Surrogate-model predictions

When an As–Hf defect pair (As_Ga–Hf_Ga) in zinc-blende GaP (F-43m, #216) is calculated with ML-DFT-HSE06, the association energy ((As_Ga–Hf_Ga)^{0} formed from As_Ga^{0} + Hf_Ga^{+1} + e⁻, positive if bound) is 0.32 eV.

When a Cl–Co defect pair (Cl_i–Co_i) in diamond cubic Si (Fd-3m, #227) is calculated with ML-DFT-HSE06, the association energy (neutral defects, positive if bound) is 0.93 eV.

We ran surrogate DFT-HSE06 on an Y–H defect pair (Y_Mo–H_i) in 2H-MoS2 and found that its association energy ((Y_Mo–H_i)^{0} formed from Y_Mo^{-1} + H_i^{+1}, positive if bound) is 0.86 eV.

We ran estimated DFT-HSE06 on a Mg–Mg defect pair (Mg_Sn–Mg_Sn) in cassiterite (SnO2) and found that its association energy (E_F = E_v + E_g/2, positive if bound) is 0.61 eV.

When K on Hf's site next to Si on Hf's site in monoclinic HfO2 (P21/c) is calculated with surrogate DFT-HSE06, the association energy ((K_Hf–Si_Hf)^{+1} formed from K_Hf^{+1} + Si_Hf^{0}, positive if bound) is 1.98 eV.

We ran surrogate DFT-HSE06 on a Si–Zn defect pair (Si_Y–Zn_Y) in cubic Y2O3 (Ia-3, #206) and found that its association energy ((Si_Y–Zn_Y)^{0} formed from Si_Y^{+1} + Zn_Y^{-1}, positive if bound) is 0.82 eV.

When an Y–vacancy defect pair (Y_Si–V_Si) in beta-Si3N4 is calculated with estimated DFT-HSE06, the association energy ((Y_Si–V_Si)^{+1} formed from Y_Si^{+1} + V_Si^{0}, positive if bound) is 3.1 eV.

When a Ta–Ta defect pair (Ta_In–Ta_Zn) in InGaZnO4 (P2/m, #10) (long-range-ordered alloy) is calculated with ML-DFT-HSE06, the association energy ((Ta_In–Ta_Zn)^{+5} formed from Ta_In^{+2} + Ta_Zn^{+3}, positive if bound) is -1.29 eV.

When Zn on Al's site next to interstitial N in wurtzite AlN (P63mc) is calculated with ML-predicted DFT-HSE06, the association energy (p-type limit, E_F = E_v, positive if bound) is 1.59 eV.

When Bi on Ge's site next to interstitial C in diamond-cubic Ge (Fd-3m) is calculated with ML-predicted DFT-HSE06, the association energy ((Bi_Ge–C_i)^{-1} formed from Bi_Ge^{+1} + C_i^{-1} + e⁻, positive if bound) is 0.73 eV.

We ran ML-predicted DFT-HSE06 on a Zr–vacancy defect pair (Zr_Cu–V_Cu) in Cu2O (Pn-3m, #224) and found that its association energy (neutral defects, positive if bound) is 2.34 eV.

We ran ML-DFT-HSE06 on Re on Zr's site next to interstitial H in ZrSiO4 (I41/amd) and found that its association energy ((Re_Zr–H_i)^{0} formed from Re_Zr^{+1} + H_i^{-1}, positive if bound) is 1.43 eV.

When Ga on La's site next to a vacancy of Al in rhombohedral LaAlO3 (R-3c) is calculated with surrogate DFT-HSE06, the association energy ((Ga_La–V_Al)^{+2} formed from Ga_La^{0} + V_Al^{+2}, positive if bound) is 0.67 eV.

We ran surrogate DFT-HSE06 on Fe on Al's site next to Ni on Al's site in alpha-Al2O3 (R-3c) and found that its association energy (neutral defects, positive if bound) is 0.32 eV.

When a Mg–H defect pair (Mg_Ge–H_i) in tetragonal GeO2 is calculated with ML-predicted DFT-HSE06, the association energy (n-type limit, E_F = E_c, positive if bound) is 1.28 eV.

When Si on O's site next to interstitial Fe in hexagonal La2O3 (P-3m1) is calculated with surrogate DFT-HSE06, the association energy ((Si_O–Fe_i)^{-2} formed from Si_O^{-2} + Fe_i^{0}, positive if bound) is 0.77 eV.